Neural-network predictions

We ran ML-r²SCAN+rVV10 on the (001) facet of orthorhombic SnCdS₂ (space group Pnma, no. 62) and found that its ionization energy is 5.54 eV.

When trigonal Zr₁₃Te₁₈ (space group P3̄1m, no. 162) is calculated with ML-DFT-PBEsol, the predicted bandgap is 0.00 eV.

We ran an ML model of a dielectric-dependent hybrid+SOC on the AgTaO₃/Y₀.₅Bi₀.₅Al₀.₂₅Sc₀.₇₅O₃ heterojunction on CaZrO₃(001) (remark: this method failed a lab check) and found that its valence band lineup (AgTaO₃ measured from Y₀.₅Bi₀.₅Al₀.₂₅Sc₀.₇₅O₃) is -0.27 eV.

We ran ML-r²SCAN+rVV10 on AlBr₃ (2L) (remark: this method failed a lab check) and found that its separation energy per unit area is 0.166 J m⁻².

We ran ML-r²SCAN+U on the (001) surface of CuNiGeO4 (space group Imma) and found that its ionization energy is 6.77 eV.

When the (01-15) surface of CuAlO2 (space group R-3m) (from the bulk band edges) is calculated with ML-hybrid DFT (HSE06), the ionization energy is 5.36 eV.

When a film of crystalline MoWC₂ on amorphous Al₂O₃ is calculated with ML-DFT (r2SCAN) (remark: a learned potential made the glass; this method failed a lab check), the effective metal work function is 4.19 eV.

When SmScBi2O6 (space group P-31c) is calculated with ML-DFT (r2SCAN), the directionally averaged lattice thermal conductivity κl at 300 K for a monoisotopic composition (Peierls–Boltzmann equation, r2SCAN) is 2.27 W/mK.

When a neutral vacancy on the Zn sublattice in trigonal Zn₂OS (space group P3, no. 143) (Zn-rich limit) is calculated with ML-DFT (r2SCAN), the formation energy E_f is 3.92 eV.

When trigonal IrMn₂Te₆ (space group P3̄1m, no. 162) is calculated with ML-r²SCAN+rVV10, the shear modulus of elasticity is 17.3 GPa.

When a neutral vacancy on the Bi sublattice in orthorhombic AlBiO₃ (space group Pna2₁, no. 33) (Bi-rich limit) is calculated with ML-DFT (r2SCAN), the formation energy E_f is 6.44 eV.

When the (110) facet of orthorhombic Ga₂C₂O₇ (space group Pnma, no. 62) is calculated with ML-DFT (r2SCAN), the surface formation energy is 0.51 J m⁻².

When tetragonal Mo₂HfSe₂ (space group I4mm, no. 107) is calculated with ML-r²SCAN+rVV10, the predicted bandgap is 0.00 eV.

We ran ML-r²SCAN+rVV10 on monoclinic GdCsGeOSe₂ (space group C2/m, no. 12) and found that its hole effective mass mp* is 1.50 m_0.

We ran ML-r²SCAN+rVV10 on monoclinic C₂H₁₂F₅N₆Bi (space group C2/m, no. 12) and found that its CBM effective mass is 1.83 m_0.

We ran ML-DFT-PBEsol on the (001) facet of tetragonal InHgTl₂O₄ (space group P4/mmm, no. 123) and found that its work function Φ is 4.25 eV.